Compound  Space group  Method  Least unscreened plasma energy over polarisations [eV]
Hf<sub>6</sub>MoZn  I4/mmm  ML-r²SCAN  2.52
Sc<sub>3</sub>NiCu<sub>2</sub>Al<sub>3</sub>  P-62m  ML-r²SCAN  3.25
ScAl<sub>2</sub>  Imma  ML-r²SCAN  3.71
SbTiZn6  P-6m2  ML-r²SCAN  3.49
Zr2Pd2Si3  Cmcm  ML-r²SCAN  2.05
ZrTaAl  Imma  ML-r²SCAN  3.31
Ti<sub>4</sub>Fe<sub>5</sub>NiGe<sub>2</sub>  P4/nmm  ML-r²SCAN  1.61
Mg<sub>2</sub>Pt<sub>9</sub>Sb  P4<sub>1</sub>2<sub>1</sub>2  ML-r²SCAN  3.13
Ta<sub>2</sub>Nb<sub>3</sub>Fe<sub>3</sub>  R3m  ML-r²SCAN  2.58
Pa<sub>2</sub>NpO<sub>6</sub>  P-3m1  ML-r²SCAN+U  0.53
ZrTiNb<sub>4</sub>Ga<sub>5</sub>  Pmmn  ML-r²SCAN  2.53
TiCuAuGe  P4/nmm  ML-r²SCAN  2.88